Machine-learning estimates, not calculations

{"formula": "TaNi2(001) on top of RuSb2(101)", "xc": "surrogate r2SCAN+rVV10", "remark": "this method failed a lab check: work of separation", "work of separation [J/m²]": 3}